Values estimated by a neural network for materials that may not exist (not calculations)

Calculations on a stack of two HgBr₂ monolayers with ML-r²SCAN+rVV10 (remark: this method failed a lab check) yield a work of separation of 0.234 J/m².

Calculations on bilayer Sr2CuO2Br2 with ML-r²SCAN+rVV10 (remark: this method failed a lab check) yield a work of separation of 0.297 J/m².

With ML-r²SCAN+rVV10, we obtain for a stack of two Cu₃Se₂O₆Cl₂ monolayers (remark: this method failed a lab check) a work of separation of 0.270 J/m².

With ML-r²SCAN+rVV10, we obtain for a stack of two HfNI monolayers (remark: this method failed a lab check) a work of separation of 0.277 J/m².

With ML-r²SCAN+rVV10, we obtain for bilayer TaOBr2 (remark: this method failed a lab check) a work of separation of 0.234 J/m².

With ML-r²SCAN+rVV10, we obtain for a stack of two SnTe₂ monolayers (remark: this method failed a lab check) a work of separation of 0.323 J/m².

With ML-r²SCAN+rVV10, we obtain for a stack of two Sb₂SeS₂ monolayers (remark: this method failed a lab check) a work of separation of 0.287 J/m².

With ML-r²SCAN+rVV10, we obtain for a stack of two SbNi₂S₃ monolayers (remark: this method failed a lab check) a work of separation of 0.480 J/m².

Calculations on a stack of two YOCl monolayers with ML-r²SCAN+rVV10 (remark: this method failed a lab check) yield a work of separation of 0.266 J/m².

With ML-r²SCAN+rVV10, we obtain for bilayer NbRhTe2 (remark: this method failed a lab check) a work of separation of 0.395 J/m².

Calculations on a stack of two VFeTe₃ monolayers with ML-r²SCAN+rVV10 (remark: this method failed a lab check) yield a work of separation of 0.332 J/m².

With ML-r²SCAN+rVV10, we obtain for a stack of two FeC₂O₂S₂ monolayers (remark: this method failed a lab check) a work of separation of 0.209 J/m².

With ML-r²SCAN+rVV10, we obtain for a stack of two PGeTe monolayers (remark: this method failed a lab check) a work of separation of 0.298 J/m².

With ML-r²SCAN+rVV10, we obtain for a stack of two RuMnSeO₆ monolayers (remark: this method failed a lab check) a work of separation of 0.451 J/m².

With ML-r²SCAN+rVV10, we obtain for a stack of two CdCl₂ monolayers (remark: this method failed a lab check) a work of separation of 0.181 J/m².

With ML-r²SCAN+rVV10, we obtain for bilayer NbZrTe5 (remark: this method failed a lab check) a work of separation of 0.366 J/m².

Calculations on a stack of two HfTeS monolayers with ML-r²SCAN+rVV10 (remark: this method failed a lab check) yield a work of separation of 0.278 J/m².

With ML-r²SCAN+rVV10, we obtain for a stack of two NbTe₂Br₂ monolayers (remark: this method failed a lab check) a work of separation of 0.239 J/m².

With ML-r²SCAN+rVV10, we obtain for a stack of two YPS₄ monolayers (remark: this method failed a lab check) a work of separation of 0.217 J/m².

Calculations on a stack of two MgCu₃Cl₂(OH)₆ monolayers with ML-r²SCAN+rVV10 (remark: this method failed a lab check) yield a work of separation of 0.740 J/m².

Calculations on a stack of two TaSe₂I₂ monolayers with ML-r²SCAN+rVV10 (remark: this method failed a lab check) yield a work of separation of 0.233 J/m².

Calculations on a stack of two TaNi₂Se₃ monolayers with ML-r²SCAN+rVV10 (remark: this method failed a lab check) yield a work of separation of 0.343 J/m².

With ML-r²SCAN+rVV10, we obtain for a stack of two PbSb₂S₄ monolayers (remark: this method failed a lab check) a work of separation of 0.290 J/m².